Estimated by a model fitted to DFT

Pm-3m ScPd3(100) on Fm-3m NiSi2(110) by estimated r2SCAN+rVV10 => work of separation 3.32 J/m²